Machine-learning estimates for possibly hypothetical materials (not calculations)

When YMgVZnPt2 [#164] is calculated with ML-DFT-r2SCAN, the unscreened plasma energy (minimum over polarisation directions) is 2.56 eV.
We ran ML-DFT-r2SCAN on LaMg2Au2Sn2 [#166] and found that its unscreened plasma energy (minimum over polarisation directions) is 3.63 eV.
When LaZn2Si5 [#71] is calculated with ML-DFT-r2SCAN, the unscreened plasma energy (minimum over polarisation directions) is 3.50 eV.
When PuRhGe [P-62m] is calculated with ML-DFT-r2SCAN, the unscreened plasma energy (minimum over polarisation directions) is 1.22 eV.
We ran ML-DFT-r2SCAN on ThIrPdSn2 [#129] and found that its unscreened plasma energy (minimum over polarisation directions) is 2.64 eV.
When SmCo9Ge4 [I4/mcm] is calculated with ML-DFT-r2SCAN, the unscreened plasma energy (minimum over polarisation directions) is 2.30 eV.
When LaSrGe [#156] is calculated with ML-r2SCAN+rVV10, the unscreened plasma energy (minimum over polarisation directions) is 1.55 eV.
We ran ML-DFT-r2SCAN on BaAgAl2 [#82] and found that its unscreened plasma energy (minimum over polarisation directions) is 2.66 eV.
When Cr (chromium metal) [#194] is calculated with ML-DFT-r2SCAN, the unscreened plasma energy (minimum over polarisation directions) is 2.31 eV.
When Ni9Ga2As [#123] is calculated with ML-DFT-r2SCAN, the unscreened plasma energy (minimum over polarisation directions) is 1.99 eV.
When BaSrNiY [#160] is calculated with ML-r2SCAN+rVV10, the unscreened plasma energy (minimum over polarisation directions) is 1.92 eV.
When Ca6Ni2In [#71] is calculated with ML-DFT-r2SCAN, the unscreened plasma energy (minimum over polarisation directions) is 1.95 eV.
When LaHgGaP [#129] is calculated with ML-DFT-r2SCAN, the unscreened plasma energy (minimum over polarisation directions) is 2.21 eV.
We ran ML-DFT-r2SCAN on GaMnOs2 [#123] and found that its unscreened plasma energy (minimum over polarisation directions) is 3.46 eV.
When Ti2CP2 [Pmmm] is calculated with ML-r2SCAN+rVV10, the unscreened plasma energy (minimum over polarisation directions) is 2.21 eV.
We ran ML-r2SCAN+rVV10 on Ba4SbOW [#63] and found that its unscreened plasma energy (minimum over polarisation directions) is 1.11 eV.
When Ti5PdMg2 [#139] is calculated with ML-DFT-r2SCAN, the unscreened plasma energy (minimum over polarisation directions) is 2.12 eV.
When SrCu3In3 [#59] is calculated with ML-DFT-r2SCAN, the unscreened plasma energy (minimum over polarisation directions) is 3.86 eV.
We ran ML-DFT-r2SCAN on Au7ZnGa2 [#139] and found that its unscreened plasma energy (minimum over polarisation directions) is 7.03 eV.
We ran ML-DFT-r2SCAN on Ba2PtCuZn6 [#166] and found that its unscreened plasma energy (minimum over polarisation directions) is 2.70 eV.
We ran ML-DFT-r2SCAN on Al4SiGe7Mo6 [P21/m] and found that its unscreened plasma energy (minimum over polarisation directions) is 1.39 eV.
We ran ML-DFT-r2SCAN on Sc3Fe [#164] and found that its unscreened plasma energy (minimum over polarisation directions) is 1.53 eV.
When La3Pt7Ag2 [#166] is calculated with ML-DFT-r2SCAN, the unscreened plasma energy (minimum over polarisation directions) is 2.52 eV.
When Lu2Ru3Ge5 [#128] is calculated with ML-DFT-r2SCAN, the unscreened plasma energy (minimum over polarisation directions) is 1.18 eV.
We ran ML-DFT-r2SCAN on CaAg3Al2 [P6/mmm] and found that its unscreened plasma energy (minimum over polarisation directions) is 4.99 eV.
When Sc3Ni2Pd4 [#12] is calculated with ML-DFT-r2SCAN, the unscreened plasma energy (minimum over polarisation directions) is 3.17 eV.
When Pd6MgZn2 [#69] is calculated with ML-DFT-r2SCAN, the unscreened plasma energy (minimum over polarisation directions) is 6.05 eV.
When Ni2In5 [C2/c] is calculated with ML-DFT-r2SCAN, the unscreened plasma energy (minimum over polarisation directions) is 4.15 eV.
We ran ML-DFT-r2SCAN on SrNi2Sb4 [I4/mmm] and found that its unscreened plasma energy (minimum over polarisation directions) is 3.45 eV.
When La3Rh2Ir [C2/m] is calculated with ML-DFT-r2SCAN, the unscreened plasma energy (minimum over polarisation directions) is 3.05 eV.
We ran ML-DFT-r2SCAN on Mn4SbS8 [#194] and found that its unscreened plasma energy (minimum over polarisation directions) is 1.45 eV.
When CaMgCuGe2 [#119] is calculated with ML-DFT-r2SCAN, the unscreened plasma energy (minimum over polarisation directions) is 3.90 eV.